Machine-learning estimates, not calculations

2H-WSe2, Na dopant on a W site neighboring a Zr dopant on a W site; surrogate HSE; complex binding energy (positive means attraction) for Na_W^+1 + Zr_W^0 → (Na_W-Zr_W)^+1 1.08 eV
wurtzite ZnO (P63mc), Ca on Zn's site next to Ga on Zn's site; ML-estimated HSE; complex binding energy (positive means attraction) for Fermi energy at mid-gap 0.05 eV
low quartz (SiO2), Al dopant on a Si site neighboring a N dopant on an O site; ML-HSE; complex binding energy (positive means attraction) for Al_Si^-1 + N_O^-1 → (Al_Si-N_O)^-2 -1.78 eV
monoclinic HfO2, Nb dopant on a Hf site neighboring a Se dopant on an O site; ML-HSE; complex binding energy (positive means attraction) for neutral defects 0.41 eV
m-ZrO2, Be dopant on a Zr site neighboring Na at an interstitial site; ML-HSE; complex binding energy (positive means attraction) for neutral defects 4.98 eV
monoclinic Ga2O3, C dopant on an O site neighboring a N dopant on an O site; ML-predicted HSE; complex binding energy (positive means attraction) for C_O^+4 + N_O^+1 → (C_O-N_O)^+5 0.79 eV
zinc-blende GaAs (F-43m), Na on Ga's site next to a vacancy of As; ML-HSE (remark: shallow levels aren't counted); (-1/+1) thermodynamic transition level above the valence band edge 0.47 eV
β-Si3N4 (P63/m), interstitial H next to interstitial Li; ML-HSE; complex binding energy (positive means attraction) for Fermi energy at the valence band edge -0.59 eV
wurtzite GaN (No. 186), Cl at an interstitial site neighboring interstitial N; ML-estimated HSE; complex binding energy (positive means attraction) for Cl_i^0 + N_i^0 → (Cl_i-N_i)^0 1.7 eV
rutile SnO2 (P42/mnm), Fe on Sn's site next to Hf on Sn's site; ML-HSE (remark: shallow levels aren't counted); (0/+1) thermodynamic transition level above the valence band edge 1 eV
4H-SiC (P63mc), Br on Si's site next to Se on Si's site; estimated HSE; complex binding energy (positive means attraction) for neutral defects 1 eV
zinc-blende InP (No. 216), S dopant on a P site neighboring vanadium at an interstitial site; ML-predicted HSE; complex binding energy (positive means attraction) for S_P^+1 + vanadium_i^0 → (S_P-vanadium_i)^+1 0.15 eV